Approximate values from a learned model.

ML-r²SCAN+U gives MnO6SeSi2Sr (P63/mmc) (remark: without LO-TO splitting) a highest optical phonon frequency at Γ of 1083 cm-1.
ML-PBEsol gives B4BiOs3Si4 (C2221) a resistivity ρ at 300 K of 74 uOhm cm.
ML-r2SCAN predicts that a (10-2)-oriented surface of Cd3CuPd5 (P21/c) has a workfunction of 4.5 eV.
ML-HSE06 on a learned potential's paths predicts that interstitial As diffusion in AsGa2Sb (P-4m2) (path: the easiest) has a migration energy of 0.8 eV.
ML-r²SCAN with HSE06 band edges predicts that a Pb atom occupying a Bi lattice site in high-temperature monoclinic bismuth phosphate (remark: further charges may be stable) has a trap level Et − Ev (0/−1) of 1.3 eV.
ML-HSE06 predicts that In2KO4Tl (Cmm2) has an estimated VBM–CBM gap of 3.1 eV.
ML-r²SCAN+rVV10 predicts that a (20-1)-oriented surface of As4Ba3Sb (C2) has a surface energy σ of 0.5 J/m2.
ML-r2SCAN predicts that Hf2I18MoRe2W (P2/c) has an electronic part of the relative permittivity at the r²SCAN level of 5.5.
ML-r²SCANh gives AsBe2PSr (I4mm) a static dielectric constant of 16.
ML-r²SCAN+rVV10 predicts that As2SSe2 (P21/c) has an electron effective mass of 0.5 m_e.
ML-r2SCAN predicts that the Na/N-terminated diamond(001) interface has an interface energy of 2.7 J/m2.
ML-HSE06 + spin-orbit coupling gives the Ge/In0.375Al0.3125Ga0.3125P heterojunction on ZnS(110) (remark: this method failed a lab check) a valence-band edge of Ge above that of In0.375Al0.3125Ga0.3125P of 1.3 eV.
ML-r2SCAN predicts that Al2Ga7Hf2Zn3Zr3 (P63/mmc) has a resistivity ρ at 300 K of 28 uOhm cm.
ML-r2SCAN gives amorphous iron-lanthanum-boron (71 at.% Fe, 12 at.% La and 17 at.% B) (remark: a learned potential made the glass) a formation energy E_f of 0.1 eV/atom.
ML-HSE06 predicts that I8NW2 (P-1) has an estimated VBM–CBM gap of 0.3 eV.
ML-r2SCAN gives F6HfNaTl (P-31c) an electron effective mass of 0.9 m_e.